compound  theory  remark  result
junction between In0.4375Ga0.5625P0.3125Sb0.6875 and In0.3125Al0.6875As, (001) orientation, at the in-plane lattice constant of In0.75Al0.25As  ML-HSE06 + SOC  this method failed a lab check  CBO (In0.3125Al0.6875As − In0.4375Ga0.5625P0.3125Sb0.6875) 0.2 eV
In0.6875Al0.3125As/GaP on GaSb(001)  ML-HSE06 + SOC  this method failed a lab check  CBO (GaP − In0.6875Al0.3125As) 0.0 eV
junction between Hg0.6875Cd0.3125S0.6875Se0.3125 and In0.6875Al0.3125As, (001) orientation, at the in-plane lattice constant of ZnTe  ML-HSE06 + SOC  this method failed a lab check  CBO (In0.6875Al0.3125As − Hg0.6875Cd0.3125S0.6875Se0.3125) 0.7 eV
ZnSe/Zn0.9375Mg0.0625Se on In0.625Al0.375As(001)  ML-HSE06 + SOC  this method failed a lab check  CBO (Zn0.9375Mg0.0625Se − ZnSe) 0.0 eV
junction between In0.3125Ga0.6875As and InP, (001) orientation, at the in-plane lattice constant of In0.625Ga0.375As  ML-HSE06 + SOC  this method failed a lab check  CBO (InP − In0.3125Ga0.6875As) 0.3 eV
Ge/Si0.59375Ge0.40625 on Ge(110)  ML-HSE06 + SOC  this method failed a lab check  CBO (Si0.59375Ge0.40625 − Ge) -0.2 eV
MgS/GaAs0.5Sb0.5 on Al0.0625Ga0.9375As(110)  ML-HSE06 + SOC  this method failed a lab check  CBO (GaAs0.5Sb0.5 − MgS) -0.5 eV
ZnSe0.5625Te0.4375/In0.75Ga0.25As on InP(001)  ML-HSE06 + SOC  this method failed a lab check  CBO (In0.75Ga0.25As − ZnSe0.5625Te0.4375) -1.0 eV
junction between GaAs0.25Sb0.75 and In0.625Ga0.375As0.25P0.75, (001) orientation, at the in-plane lattice constant of GaAs  ML-HSE06 + SOC  this method failed a lab check  CBO (In0.625Ga0.375As0.25P0.75 − GaAs0.25Sb0.75) -0.3 eV
Ge/Al0.6875Ga0.3125As on Si0.25Ge0.75(001)  ML-HSE06 + SOC  this method failed a lab check  CBO (Al0.6875Ga0.3125As − Ge) 0.1 eV
junction between In0.5Ga0.5Sb and In0.8125Al0.1875As, (001) orientation, at the in-plane lattice constant of GaSb  ML-HSE06 + SOC  this method failed a lab check  CBO (In0.8125Al0.1875As − In0.5Ga0.5Sb) -0.6 eV
In0.5Al0.25Ga0.25As/In0.75Al0.25As0.125P0.875 on InP(001)  ML-HSE06 + SOC  this method failed a lab check  CBO (In0.75Al0.25As0.125P0.875 − In0.5Al0.25Ga0.25As) 0.3 eV
In0.4375Al0.3125Ga0.25P/InP on InAs(110)  ML-HSE06 + SOC  this method failed a lab check  CBO (InP − In0.4375Al0.3125Ga0.25P) -0.2 eV
InAs0.6875P0.3125/In0.1875Al0.0625Ga0.75As0.75Sb0.25 on In0.875Al0.125As(001)  ML-HSE06 + SOC  this method failed a lab check  CBO (In0.1875Al0.0625Ga0.75As0.75Sb0.25 − InAs0.6875P0.3125) 0.2 eV
In0.8125Ga0.1875As/In0.375Ga0.625As on GaAs0.125Sb0.875(001)  ML-HSE06 + SOC  this method failed a lab check  CBO (In0.375Ga0.625As − In0.8125Ga0.1875As) 0.1 eV
junction between In0.6875Ga0.3125As and In0.5625Ga0.4375As, (001) orientation, at the in-plane lattice constant of InAs  ML-HSE06 + SOC  this method failed a lab check  CBO (In0.5625Ga0.4375As − In0.6875Ga0.3125As) 0.1 eV